{"compound": "amorphous Ge27S39Sb6Si17Te11", "method": "an ML model of a learned potential", "mass density ρ_m [g/cm³]": 3.2}
{"compound": "Hf2AuBi4", "space_group": "R-3m, #166", "method": "ML-r2SCAN+rVV10", "predicted VBM–CBM gap [eV]": 0.0}